Machine-learning estimates, not calculations

| Crystal | Space group | System | Theory | Remark | Result |
|---|---|---|---|---|---|
| 4H-SiC | P63mc | interstitial Be next to interstitial Ni | estimated HSE06 | shallow levels aren't counted | ε(+2/+1) − E_v 1.77 eV |
| wurtzite AlN | P63mc | Te on N's site next to Y on Al's site | ML-predicted HSE06 | shallow levels aren't counted | ε(0/−1) − E_v 5.47 eV |